Note: every value here is a machine-learned estimate of the named method's result; none was calculated or measured. Some random noise has been added.

For a single chlorine interstitial attached to the dopant-decorated vacancy MgV in diamond cubic Si (Fd-3m) (remark: all defects neutral), the incremental interstitial binding energy expected from ML-predicted HSE06 hybrid DFT is 4.0 eV.
Checked the ML-predicted r2SCAN meta-GGA segregation energy (energy change on moving the dopant from inside the semiconductor to its most stable interface site) for a single boron interstitial at the plane of contact between GdSi2 (ThSi2 type) and Ge (111) (remark: an idealized interface) and got about -3.5 eV.
Using ML-predicted HSE06 hybrid DFT, we find that the capture energy (drop in energy on adding one neutral interstitial to the neutral cluster) for the nitrogen interstitial held at the BeV complex in Si (silicon) is about 4.5 eV.
We report the ML-predicted r2SCAN meta-GGA segregation energy (energy change on moving the dopant from inside the semiconductor to its most stable interface site) for arsenic occupying one Ge site at the buried interface of HfGa2 (relaxed from COD 1522868)-covered Ge (001) (remark: an idealized interface) as -1.4 eV.
The predicted interfacial segregation energy for an extra iron atom between lattice sites at an interface site in the Ni2Si (Co2Si type)/Ge (001) stack (remark: an idealized interface), using ML-predicted r2SCAN meta-GGA, is about -2.5 eV.
For the Fe–W complex (Fe$_\text{La}$–W$_\text{La}$) in rhombohedral LaAlO$_{3}$ (R-3c, No. 167), the ML-predicted HSE06 hybrid DFT binding energy (positive if they attract) (between neutral defects) is 1.47 eV.
The binding energy for neutral defects (positive if bound) obtained with ML-predicted HSE06 hybrid DFT for Bi on Si's site next to H on Ge's site in zinc-blende SiGe (F-43m, an ordered alloy) is about 2.3 eV.
The ML-predicted r2SCAN meta-GGA data give the work of adhesion (energy per area to part the interface into relaxed surfaces, leaving the impurity where the energy is lower) for Au (111) in contact with TiO2-terminated SrTiO3 (001) across an interface containing 0.92 ML of aluminum (remark: not checked against measurements) as 0.9 J m-2.
ML-predicted HSE06 hybrid DFT | interstitial copper paired with platinum incorporated on the germanium sublattice in zinc-blende Si₀.₅Ge₀.₅ (F4̄3m, long-range-ordered alloy) | complex binding energy for neutral pair from neutral constituents (positive = bound) | 1.6 eV
The table lists the ML-predicted r2SCAN meta-GGA segregation energy per dopant atom for an interface between a-Sn0.6Zn0.4O1.6 and Si (001) containing beryllium at a site normally held by Si (remark: an idealized interface; a learned potential made the glass) as -1.2 eV.
Density functional theory with ML-predicted HSE06 hybrid DFT puts the binding energy of the complex (neutral defects, energy cost of separating the pair) for a Pd_i-W_Zr pair in hafnium zirconate (#7, ordered alloy structure) at about 4.3 eV.
The short answer is that the ML-predicted HSE06 hybrid DFT pairing energy (isolated defects minus complex) for neutral defects for a pair made of O at the Te position and Si at the Cd position in CdTe is about 1.2 eV.
The ML-predicted HSE06 hybrid DFT data give the pairing energy for neutral defects (isolated defects minus complex) for As on Cd's site next to interstitial Zn in zinc-blende CdTe (F-43m) as about 1.53 eV.
When the Pd (001)/Li3PO4 (010) stack with 6.9 boron atoms per square nanometre between the layers (remark: not checked against measurements) is treated with ML-predicted r2SCAN meta-GGA, the work of separation after relaxation is 0.6 J m-2.
The binding energy E_b (> 0 is attractive) for neutral pair from neutral constituents obtained with ML-predicted HSE06 hybrid DFT for Co_Ge–Fe_Si in zincblende Si0.5Ge0.5 (ordered alloy) is 0.94 eV.
